Formula & Space group & Method & Predicted bandgap energy [eV] \\
\hline
SrAg3GaSe4 & Pnna & ML-HSE & 1.54 \\
NaSrN & P-6m2 & ML-DD-RSH-CAM with spin-orbit coupling & 1.43 \\
CaPt17Se36 & P2/m & ML-HSE06+D3 & 0.14 \\
Pb2LuNbO6 & Cc & ML-HSE & 3.74 \\
YZn3O6 & P-1 & ML-HSE & 2.16 \\
ordered Ba0.75Ca0.25Se & Cmmm & ML-GW (G0W0@r2SCAN) & 3.51 \\
Ga3AsS3 & Pm & ML-HSE & 1.92 \\
SnTa2O6(O2) & F222 & ML-HSE & 3.66 \\
La2NiSb4 & P-4m2 & ML-HSE & 0.00 \\
KRb3C3O3F10 & P2_1/c & ML-DD-RSH-CAM with spin-orbit coupling & 11.26 \\
KRuH2Cl8 & P-1 & ML-HSE & 1.84 \\
POBrF4 & I4cm & ML-HSE & 4.36 \\
Th2AgP2N & R3 & ML-HSE & 1.17 \\
Hf2Ti4Cu4Si4GeIr5 & P-3m1 & ML-HSE & 0.22 \\
MgNiTi2O6 & Immm & ML-GW (G0W0@r2SCAN) & 3.12 \\
Na4Sc3AlSe8 & P-4m2 & ML-HSE & 1.88 \\